Machine-learning estimates for materials that may not exist.

ML-r2SCAN+U predicts that Na5Fe3Sb2O10 (P1) (remark: without LO-TO splitting) has a highest-frequency Γ mode without LO–TO splitting of 636 cm^-1. ML-r2SCAN meta-GGA predicts that Ba2Cu(PO4)2 (P-1) (remark: without LO-TO splitting) has a highest-frequency Γ mode without LO–TO splitting of 1118 cm^-1. ML-r2SCAN meta-GGA predicts that Zn3(PO4)2 (P21/c) (remark: without LO-TO splitting) has a highest-frequency Γ mode without LO–TO splitting of 1141 cm^-1. ML-r2SCAN meta-GGA predicts that CsNaGdTaO5 (Pc) (remark: without LO-TO splitting) has a highest-frequency Γ mode without LO–TO splitting of 801 cm^-1. ML-r2SCAN+rVV10 predicts that Ba4SiP14I4 (R3) (remark: without LO-TO splitting) has a highest-frequency Γ mode without LO–TO splitting of 530 cm^-1. ML-r2SCAN meta-GGA predicts that LaOF (P63/mmc) (remark: without LO-TO splitting) has a highest-frequency Γ mode without LO–TO splitting of 457 cm^-1. ML-r2SCAN meta-GGA gives KCuUS3 (Cmcm) (remark: without LO-TO splitting) a highest-frequency Γ mode without LO–TO splitting of 314 cm^-1. ML-r2SCAN meta-GGA gives MnP4O12 (C2/c) (remark: without LO-TO splitting) a highest-frequency Γ mode without LO–TO splitting of 1331 cm^-1. ML-r2SCAN meta-GGA gives HgPtP2O7 (C2/c) (remark: without LO-TO splitting) a highest-frequency Γ mode without LO–TO splitting of 1231 cm^-1. ML-r2SCAN meta-GGA predicts that Na2Cr3Hf4Si3O24 (Ibam) (remark: without LO-TO splitting) has a highest-frequency Γ mode without LO–TO splitting of 1112 cm^-1. ML-r2SCAN+rVV10 gives LaGeTe3 (P21/c) (remark: without LO-TO splitting) a highest-frequency Γ mode without LO–TO splitting of 254 cm^-1. ML-HSE06 hybrid DFT predicts that AuBSe2 (Pna21) (remark: without LO-TO splitting) has a highest-frequency Γ mode without LO–TO splitting of 642 cm^-1. ML-r2SCAN+U predicts that LiCaAsO4 (P31c) (remark: without LO-TO splitting) has a highest-frequency Γ mode without LO–TO splitting of 896 cm^-1. ML-r2SCAN+rVV10 gives CsKMgF4 (I4mm) (remark: without LO-TO splitting) a highest-frequency Γ mode without LO–TO splitting of 436 cm^-1. ML-r2SCAN+rVV10 predicts that AlGaTeAu (Pmma) (remark: without LO-TO splitting) has a highest-frequency Γ mode without LO–TO splitting of 313 cm^-1. ML-r2SCAN meta-GGA predicts that YCoAl4 (P6mm) (remark: without LO-TO splitting) has a highest-frequency Γ mode without LO–TO splitting of 423 cm^-1.